# Surrogate-model predictions for real and hypothetical materials (not calculations)

Compound & Space group & System & Theory & Remark & ΔH_f (E_F = E_VBM + E_g/2) [eV] \\
\hline
AlAg22As7S30 & Pmn21 & Tb on Ag's site, in the growth that favours it most & ML-r²SCAN with HSE06 band edges & further charges may be stable & 1.8 \\